AuSbS (Pmn2_1) by ML-r2SCAN+rVV10 => imaginary part of the interband dielectric function at 0.5 eV 11.5
KAgPt (P-6m2) by ML-r2SCAN => imaginary part of the interband dielectric function at 0.5 eV 3.22
TiAgHgZn (P-1) by ML-r2SCAN => imaginary part of the interband dielectric function at 0.5 eV 52
CaYNi8C2 (P6/mmm) by ML-r2SCAN => imaginary part of the interband dielectric function at 0.5 eV 71
Mg6Ru5 (Immm) by ML-r2SCAN => imaginary part of the interband dielectric function at 0.5 eV 42.0
Sr2Au3ZnIn4 (P-4m2) by ML-r2SCAN => imaginary part of the interband dielectric function at 0.5 eV 58
Ti5Ga2P2 (Cmce) by ML-r2SCAN => imaginary part of the interband dielectric function at 0.5 eV 61
YMgRh4Al2 (P4/mmm) by ML-r2SCAN => imaginary part of the interband dielectric function at 0.5 eV 30.3
MgCoNiAs2 (P4/nmm) by ML-r2SCAN => imaginary part of the interband dielectric function at 0.5 eV 54
Ta2W3Cr (Cmmm) by ML-r2SCAN => imaginary part of the interband dielectric function at 0.5 eV 57
Li3Cu22Ge2Pd6Au4 (P3m1) by ML-r2SCAN => imaginary part of the interband dielectric function at 0.5 eV 118
Nb2MnRh9 (P4/mmm) by ML-r2SCAN => imaginary part of the interband dielectric function at 0.5 eV 75